# Properties predicted by machine learning for possibly hypothetical materials (not simulated directly)

According to ML-HSE06 with spin–orbit coupling, the Al0.625Ga0.375As0.625P0.375–AlAs heterointerface, coherently strained to (110)-oriented GaAs (remark: this method failed a lab check) has a CBM of AlAs relative to Al0.625Ga0.375As0.625P0.375 of -0.10 eV.

According to an ML model of a dielectric-dependent hybrid with spin–orbit coupling, β-Al0.25In0.25Ga1.5O3/β-Al1.5In0.25Ga0.25O3 on β-Al0.5Ga1.5O3(010) (remark: this method failed a lab check) has a CBM of β-Al1.5In0.25Ga0.25O3 relative to β-Al0.25In0.25Ga1.5O3 of 1.01 eV.

At the ML-DFT-r2SCAN level, trigonal LiBa2GaO4 (P3_221) shows an E_f of -2.57 eV/atom.

At the ML-r2SCAN+rVV10 level, rhombohedral Rb4BeSb2 (R-3m) shows an E_f of -0.50 eV/atom.

At the ML-DFT-r2SCAN level, Bi3Tc on amorphous SiO2 (remark: a learned potential made the glass) shows an unrelaxed work of adhesion of 0.04 J/m2.

At the ML-DFT-r2SCAN level, HfO2 covered by Pt3Re (remark: a learned potential made the glass) shows an unrelaxed work of adhesion of 1.66 J/m2.

According to ML-DD-r2SCANH with spin-orbit coupling, LaZn3As3 (Pnma) has a predicted energy band gap of 0.61 eV.

At the ML-r2SCAN+U level, monoclinic MnGe2F6 (C2/c) shows an electron effective mass of 1.34 m0.

According to ML-r2SCAN+rVV10, a-Ge–As–Se–S (42 at.% Ge, 27 at.% As, 7 at.% Se and 24 at.% S) (remark: a learned potential made the glass) has an energy of formation of -0.04 eV/atom.

According to ML-r2SCAN+rVV10, bilayer GaTe (remark: this method failed a lab check) has a work of adhesion of 0.232 J/m2.

According to ML-DFT-r2SCAN, a (130) slab of orthorhombic LaMnInTe3 (Cmcm) (from the bulk band edges) has an ionisation energy of 4.58 eV.

At the ML-RPBE level, the (11-21) surface of TaGe2 (P6222) shows a RPBE-calculated oxygen adsorption energy ΔE_O* of -1.09 eV.

At the ML-DFT-r2SCAN level, Li3Tb2Zn8Si2Ni7Ir2 (Cmmm) shows an intrinsic resistivity at 300 K of 23.6 uOhm cm.

At the ML-DFT-r2SCAN level, HfO2 covered by IrZn (remark: a learned potential made the glass) shows an unrelaxed work of adhesion of 1.48 J/m2.

According to ML-DFT-r2SCAN, a (100) slab of tetragonal Ti4Ru5Si (P4/mmm) has a workfunction of 3.81 eV.

At the ML-r2SCAN with HSE06 band edges level, a Ta self-interstitial in monoclinic GaTaO4 (C2/m) (defect formation energy minimized over growth conditions) (remark: further charges may be stable) shows a formation energy (E_F = E_g/2) of 1.13 eV.